Surrogate-model predictions

P42/mnm RuIn3(001) on Fm-3m KCl(100) was studied in estimated r²SCAN+rVV10, where its work of separation equals 0.3 J/m². Within estimated r²SCAN+rVV10, Fm-3m ZrN(100) on Pnma SnS(100) (remark: this method failed a lab check: work of separation) is found to have a work of separation of 0.9 J/m². Within estimated r²SCAN+rVV10, Pd(111) on top of CoSi(001) (remark: this method has passed no lab check, and failed one on pairs that react) is found to have a work of separation of 3.8 J/m². a fcc Cu(100)/cubic ScPd3(100) stack was studied in estimated r²SCAN+rVV10, where its work of separation equals 3.3 J/m². Within estimated r²SCAN+rVV10, a tetragonal MnIr(110)/cubic Ar(111) stack (remark: this method failed a lab check: work of separation) is found to have a work of separation of 0.2 J/m². P63/m Ti3Se4(10-10) on R-3 Mo3Te4(10-11) was studied in estimated r²SCAN+rVV10, where its work of separation equals 1.1 J/m². Within estimated r²SCAN+rVV10, La(111) on Ti-ended Ti5Si3(10−11) (Mn5Si3 structure) (remark: this method has passed no lab check, and failed one on pairs that react) is found to have a work of separation of 2.6 J/m². a B1 HoN(100)/sulvanite-type Cu3VSe4(100) stack was studied in estimated r²SCAN+rVV10, where its work of separation equals 1.1 J/m². Within estimated r²SCAN+rVV10, a cubic Nb3Sn(110)/monoclinic Cu2SnS3(010) stack (remark: this method failed a lab check: work of separation) is found to have a work of separation of 3.9 J/m². Within estimated r²SCAN+rVV10, a cubic YMg(110)/α-NdB3O6(10-1) stack (remark: this method failed a lab check: work of separation) is found to have a work of separation of 1.2 J/m². a cubic SrMg(110)/rock-salt NbN(100) stack was studied in estimated r²SCAN+rVV10, where its work of separation equals 1.5 J/m². Within estimated r²SCAN+rVV10, a tetragonal Zr2Ni(110)/trigonal SrGeTeO6(0001) stack (remark: this method failed a lab check: work of separation) is found to have a work of separation of 3.2 J/m². an orthorhombic Cu3Ge(100)/orthorhombic PdSi(011) stack was studied in estimated r²SCAN+rVV10, where its work of separation equals 2.2 J/m². a tetragonal TiGa3(001)/β-Co(111) stack was studied in estimated r²SCAN+rVV10, where its work of separation equals 4 J/m². I41/amd HfSiO4(100) on Pmc21 ScAlN2(010) [wurtzite (10-10)] was studied in estimated r²SCAN+rVV10, where its work of separation equals 1.4 J/m². a trigonal CaIr2P2(10-10)/monoclinic MgWO4(010) stack was studied in estimated r²SCAN+rVV10, where its work of separation equals 0.9 J/m². a zircon-type YVO4(100)/tetragonal CuBSe2(101) stack was studied in estimated r²SCAN+rVV10, where its work of separation equals 0.6 J/m². Within estimated r²SCAN+rVV10, I41md NbP(001) on Pnma Ca2Si(100) (remark: this method failed a lab check: work of separation) is found to have a work of separation of 2 J/m². Ni(001) on Nb2C(01−12) (anti-CdI2 structure) was studied in estimated r²SCAN+rVV10 (remark: this method has passed no lab check, and failed one on pairs that react), where its work of separation equals 4 J/m². Within estimated r²SCAN+rVV10, a tetragonal Fe2B(001)/orthorhombic RuP2(010) stack (remark: this method failed a lab check: work of separation) is found to have a work of separation of 3.5 J/m². a hexagonal YSi2(11-20)/body-centered cubic Nb(111) stack was studied in estimated r²SCAN+rVV10, where its work of separation equals 3.1 J/m². TiN(001) on top of ZrSi2(001) was studied in estimated r²SCAN+rVV10 (remark: this method has passed no lab check, and failed one on pairs that react), where its work of separation equals 1.8 J/m². Pm-3m NdCd(100) on C2/m Ni3Sn4(001) was studied in estimated r²SCAN+rVV10, where its work of separation equals 2.6 J/m². a body-centered cubic Ra(100)/orthorhombic SrCO3(101) stack was studied in estimated r²SCAN+rVV10 (remark: this method failed a lab check: work of separation), where its work of separation equals 0.6 J/m². a hexagonal La(0001)/monoclinic Sc2Si2O7(110) stack was studied in estimated r²SCAN+rVV10 (remark: this method failed a lab check: work of separation), where its work of separation equals 1.2 J/m². Within estimated r²SCAN+rVV10, a CsCl-type VTc(100)/cubic V3Si(100) stack is found to have a work of separation of 5.3 J/m². Within estimated r²SCAN+rVV10, a cubic Fe(110)/orthorhombic Si2CN4(100) stack (remark: this method failed a lab check: work of separation) is found to have a work of separation of 2.1 J/m². Within estimated r²SCAN+rVV10, a stannite-type Ag2ZnSnS4(103)/rhombohedral Sr3P2O8(01-15) stack is found to have a work of separation of 0.9 J/m². a hexagonal NbSi2(0001)/β-BeO2H2(101) stack was studied in estimated r²SCAN+rVV10 (remark: this method failed a lab check: work of separation), where its work of separation equals 0.8 J/m². Within estimated r²SCAN+rVV10, a cubic LaNi2(110)/cuprite Cu2O(110) stack (remark: this method failed a lab check: work of separation) is found to have a work of separation of 3.3 J/m². Within estimated r²SCAN+rVV10, a 3C-Ag(100)/hexagonal Ti(0001) stack is found to have a work of separation of 3.1 J/m². a monoclinic TaSb2(20-1)/stannite-type Cu2CdGeTe4(110) stack was studied in estimated r²SCAN+rVV10 (remark: this method failed a lab check: work of separation), where its work of separation equals 0.8 J/m².